| crystal | functional | remark | result |
|---|---|---|---|
| β-Al₁.₂₅In₀.₂₅Ga₀.₅O₃/β-Al₁.₂₅In₀.₅Ga₀.₂₅O₃ heterojunction, pseudomorphic on β-Ga₂O₃(001) | an ML model of a dielectric-dependent hybrid + SOC | this method failed a lab check | valence-band edge of β-Al₁.₂₅In₀.₂₅Ga₀.₅O₃ above that of β-Al₁.₂₅In₀.₅Ga₀.₂₅O₃ -0.12 eV |
| LaAl₀.₅Lu₀.₅O₃/Ca₀.₅Pb₀.₅SnO₃ heterojunction, pseudomorphic on NaNbO₃(001) | an ML model of a dielectric-dependent hybrid + SOC | this method failed a lab check | valence-band edge of LaAl₀.₅Lu₀.₅O₃ above that of Ca₀.₅Pb₀.₅SnO₃ -0.55 eV |
| Ba₀.₅Sr₀.₅TiO₃/LaGaO₃ heterojunction, pseudomorphic on CaTiO₃(001) | an ML model of a dielectric-dependent hybrid + SOC | this method failed a lab check | valence-band edge of Ba₀.₅Sr₀.₅TiO₃ above that of LaGaO₃ 0.43 eV |
| Sr0.5Pb0.5Zr0.75Ti0.25O3/Ba0.5Pb0.5Zr0.5Ge0.5O3 on PbZr0.25Sn0.75O3(001) | an ML model of a dielectric-dependent hybrid + SOC | this method failed a lab check | valence-band edge of Sr₀.₅Pb₀.₅Zr₀.₇₅Ti₀.₂₅O₃ above that of Ba₀.₅Pb₀.₅Zr₀.₅Ge₀.₅O₃ 0.42 eV |
| SrSnO3/LaScO3 on SrHfO3(001) | an ML model of a dielectric-dependent hybrid + SOC | this method failed a lab check | valence-band edge of SrSnO₃ above that of LaScO₃ -0.61 eV |
| β-Al0.5In0.25Ga1.25O3/β-Al1.5In0.5O3 on β-Al0.5Ga1.5O3(010) | an ML model of a dielectric-dependent hybrid + SOC | this method failed a lab check | valence-band edge of β-Al₀.₅In₀.₂₅Ga₁.₂₅O₃ above that of β-Al₁.₅In₀.₅O₃ 0.35 eV |
| β-Al1.5In0.5O3/β-In0.5Ga1.5O3 on β-Ga2O3(001) | an ML model of a dielectric-dependent hybrid + SOC | this method failed a lab check | valence-band edge of β-Al₁.₅In₀.₅O₃ above that of β-In₀.₅Ga₁.₅O₃ -0.40 eV |
| CaSn₀.₅Ge₀.₅O₃/Ba₀.₅Pb₀.₅TiO₃ heterojunction, pseudomorphic on LSAT(001) | an ML model of a dielectric-dependent hybrid + SOC | this method failed a lab check | valence-band edge of CaSn₀.₅Ge₀.₅O₃ above that of Ba₀.₅Pb₀.₅TiO₃ -1.83 eV |
| Sr₀.₅Pb₀.₅SnO₃/LaScO₃ heterojunction, pseudomorphic on Ca₀.₅Pb₀.₅Sn₀.₅Ti₀.₅O₃(001) | an ML model of a dielectric-dependent hybrid + SOC | this method failed a lab check | valence-band edge of Sr₀.₅Pb₀.₅SnO₃ above that of LaScO₃ 0.50 eV |
| AgNbO3/KTa0.5Nb0.5O3 on BaTiO3(001) | an ML model of a dielectric-dependent hybrid + SOC | this method failed a lab check | valence-band edge of AgNbO₃ above that of KTa₀.₅Nb₀.₅O₃ 0.76 eV |
| BaTiO₃/KTa₀.₇₅Sb₀.₂₅O₃ heterojunction, pseudomorphic on LaAl₀.₂₅In₀.₇₅O₃(001) | an ML model of a dielectric-dependent hybrid + SOC | this method failed a lab check | valence-band edge of BaTiO₃ above that of KTa₀.₇₅Sb₀.₂₅O₃ 0.49 eV |
| CaGeO₃/AgSbO₃ heterojunction, pseudomorphic on BiAl₀.₂₅Sc₀.₇₅O₃(001) | an ML model of a dielectric-dependent hybrid + SOC | this method failed a lab check | valence-band edge of CaGeO₃ above that of AgSbO₃ -0.81 eV |